Approximate values from a learned model for possibly hypothetical materials:

[ML-r2SCAN] ZrSi/GaN(0001) Schottky junction: interfacial energy = 0.70 J/m2
[ML-r2SCAN] ZnGa4 (R-3m): room-temperature resistivity = 8.2 μΩ cm